Estimates, from a fitted model

Table. ML-estimated bulk modulus [GPa].
CrSBr<sub>0.85</sub>Ho<sub>0.15</sub> is 27.8
Imma YbWO4 is 161
LaSn<sub>2.99</sub>Ir<sub>0.01</sub> is 52
Bi<sub>2</sub>Cl<sub>3</sub> is 22.9
Ir<sub>0.9</sub>Ru<sub>0.1</sub> (Fm-3m, #225) is 339
Ti<sub>3.5</sub>Al<sub>0.5</sub> is 104
Fe3O8 is 62
BiTeF is 35.5
Na<sub>2</sub>OsS<sub>4</sub> is 23.9
VNi<sub>4</sub>P<sub>2</sub> is 202
Ho<sub>3</sub>Ti is 47.2
sodium nickel phosphate is 79
Cr<sub>2</sub>GaO is 137
HfGe<sub>3</sub> is 113
KCoHSeO<sub>5</sub> is 39.2
ZrS<sub>1.292</sub>Cl<sub>1.938</sub> is 21.1
P21/m CeSc3S6 is 81
Ga<sub>10</sub>P<sub>6</sub>Ge<sub>3</sub>Se<sub>9</sub> is 40.0
Sm<sub>2</sub>FeReO<sub>6</sub> is 162
Fe<sub>1.69</sub>Mg<sub>0.31</sub>SiO<sub>4</sub> is 148
Ca2Mn2ZnSe2O2 is 65
AgGaGe is 77
SnAsS<sub>2</sub> is 27.2
MgTi(BiO<sub>3</sub>)<sub>2</sub> (R-3, #148) is 99
Cs<sub>4</sub>Ba<sub>4</sub>CrB<sub>6</sub>O<sub>18</sub> is 39.3
dysprosium palladium sulfide DyPd3S4 is 116
ZnHO<sub>2</sub> is 54
Tl<sub>0.9</sub>Sn<sub>0.1</sub> is 34.4
Sc<sub>0.04</sub>Y<sub>0.96</sub>H<sub>1.9</sub> (Fm-3m, #225) is 82
P<sub>3</sub>Se<sub>4</sub> (R-3m, #166) is 15.4
Rb<sub>3</sub>TbO<sub>3</sub> is 41.2
Ni<sub>3.04</sub>Al<sub>0.8272</sub>Ge<sub>0.0528</sub>Ta<sub>0.08</sub> is 184